Estimated by a model fitted to DFT

At the surrogate HSE06 level, the nearest-neighbour configuration of O on the Al sublattice and one C atom in place of a host Al atom in α-Al2O3 shows an energy released by the reaction C_Al(-3) + O_Al(-3) → C_Al–O_Al(-6) of 1.18 eV.
According to ML-predicted HSE06, a nearest-neighbor pair of a K atom at an interstitial site and a Mg_Zn substitution in zinc-blende ZnS has a binding energy of the pair in charge state +1 of 0.15 eV.
At the ML-HSE06 level, substitutional Sr on the Si sublattice paired with a vacant N site in Si2N2O (space group Cmc21) shows a pair binding energy (Sr_Si(-2) + v_N(-1) → Sr_Si–v_N(-3)) of 0.21 eV.
According to surrogate HSE06, B on Si's site next to Mg on Si's site in 4H-SiC has a binding energy (positive if they attract) (between neutral defects) of 0.89 eV.
At the ML-HSE06 level, Li on the B site paired with an extra, interstitial K atom in cubic BAs (space group F-43m) shows a binding energy associated with Li_B(0) + K_i(+1) → Li_B–K_i(+1) of 0.73 eV.
According to ML-HSE06, a nearest-neighbor pair of P at an O site and Ag substituting for Hf in hafnon, HfSiO4 has a binding energy (positive if they attract) (Ag_Hf(-3) + P_O(0) → Ag_Hf–P_O(-3)) of 0.79 eV.
At the ML-HSE06 level, a complex of one Al atom in place of a host W atom and Li at a site normally held by W at nearest-neighbour separation in bulk 2H-WSe2 shows a fixed-charge binding energy for Al_W(-1) + Li_W(-1) → Al_W–Li_W(-2) of 0.79 eV.
At the surrogate HSE06 level, an As atom occupying a Ga site next to Zr at a Ga site in zinc-blende GaAs shows a binding energy (positive if they attract) (As_Ga(0) + Zr_Ga(+1) → As_Ga–Zr_Ga(+1)) of 0.24 eV.
According to ML-estimated HSE06, a K atom occupying a Ga site paired with Mn at a Ga site in wurtzite GaN has a binding energy with the Fermi level at the conduction band's bottom of -0.8 eV.
At the estimated HSE06 level, the first-neighbour pair formed by N occupying one O site and interstitial Be in C-type Y2O3 shows a charge-conserving binding energy for N_O(-1) + Be_i(0) → N_O–Be_i(-1) of 0.38 eV.
According to ML-predicted HSE06, a complex of Li at a site normally held by Al and a single As atom replacing N at nearest-neighbour separation in wurtzite AlN has a binding energy when E_F lies at mid-gap of 0.81 eV.
At the ML-HSE06 level, a Lu atom occupying a B site paired with substitutional Si on the B sublattice in zinc-blende BN shows a E_B (neutral) of 0.44 eV.
According to estimated HSE06, Ba on Hf's site next to interstitial O in monoclinic HfO2 has a pair binding energy at total charge +1 of 1.53 eV.
According to estimated HSE06, an interstitial K atom with Si occupying one In site as its nearest neighbour in zinc-blende InP has a binding energy in the neutral charge state of -0.33 eV.
According to ML-estimated HSE06, the nearest-neighbour pair of interstitial Cu and the V_O defect in rutile SnO2 has a binding energy evaluated at mid-gap of -0.45 eV.
According to ML-HSE06, C at an interstitial site next to the N_O substitutional defect in wurtzite BeO has a charge-conserving binding energy for N_O(-1) + C_i(+1) → N_O–C_i(0) of 2.53 eV.
According to ML-predicted HSE06, an interstitial Be atom adjacent to an extra Na atom between lattice sites in bixbyite Sc2O3 has a binding energy (attraction positive) for Be_i(0) + Na_i(+1) → Be_i–Na_i(+1) of 0.3 eV.
At the surrogate HSE06 level, P substituting for O beside Fe replacing a Zr atom in HfZrO4 (space group Pc) (an ordered alloy) shows a binding energy at E_F = the conduction band's bottom of 0.02 eV.
According to ML-predicted HSE06, the Zr_In-C_i complex in bixbyite In2O3 (space group Ia-3) has a Fermi-level-dependent binding energy at the conduction band's bottom of 0.33 eV.
According to ML-predicted HSE06, the nearest-neighbour configuration of the La-on-C substitution and interstitial O in diamond has a charge-conserving binding energy for La_C(+1) + O_i(0) → La_C–O_i(+1) of 3.37 eV.
At the estimated HSE06 level, a N atom occupying an O site paired with an extra, interstitial Co atom in cubic CeO2 shows an energy released by the reaction N_O(-1) + Co_i(-1) → N_O–Co_i(-2) of 0.46 eV.
At the estimated HSE06 level, the Sn_Ti substitutional defect next to the Ba-on-Ti substitution in rutile (TiO2) shows a binding energy of the pair in charge state -2 of -0.11 eV.
At the ML-HSE06 level, the first-neighbour pair formed by Sc substituting for Ti and As substituting for Sr in tetragonal SrTiO3 (space group I4/mcm) shows a binding energy for all-neutral constituents of 2.59 eV.
At the estimated HSE06 level, an extra F atom between lattice sites directly beside Sr occupying one Si site in diamond cubic Si shows an association energy for Sr_Si(0) + F_i(+1) → Sr_Si–F_i(+1) of 1.45 eV.